Values estimated by a neural network for real and hypothetical materials (not calculations).

- Ga2CdI3Br [No. 58]: ML-r2SCAN+rVV10 hole mass 0.82 m_e
- CsRbSbAsSe12 [Pmn21]: ML-r2SCAN+rVV10 hole mass 3.16 m_e
- C14H11F6N2OP [P-1]: ML-r2SCAN+rVV10 hole mass 9.4 m_e
- AsPS2O11 [No. 11]: ML-r2SCAN hole mass 8.5 m_e
- Ca7As7F34 [C2/m]: ML-r2SCAN hole mass 15.0 m_e
- NaBeAs6IO12 [No. 2]: ML-r2SCAN+rVV10 hole mass 2.62 m_e
- Mn(ClO3)(OH) [No. 57]: ML-r2SCAN+rVV10 hole mass 6.4 m_e
- Sr4Sn12RhO18 [P-6m2]: ML-r2SCAN hole mass 3.9 m_e
- Cs4K4Si4Te4Se7S [P-1]: ML-r2SCAN+rVV10 hole mass 4.2 m_e
- Li2HfTe3 [C2/m]: ML-r2SCAN+rVV10 hole mass 0.42 m_e
- Ba3BiI3 [No. 214]: ML-r2SCAN+rVV10 hole mass 2.84 m_e
- PbTi3O7 [No. 5]: ML-r2SCAN, averaged at 300 K, over all directions mean hole mass 1.92 mₑ
- KAs5O13 [Pbcm]: ML-r2SCAN hole mass 4.6 m_e
- Li2WF6 [No. 136]: ML-r2SCAN+U hole mass 12.8 m_e
- KIn3H6 [No. 14]: ML-r2SCAN+rVV10 hole mass 1.10 m_e
- RbTlSnS3 [No. 63]: ML-r2SCAN+rVV10 hole mass 1.02 m_e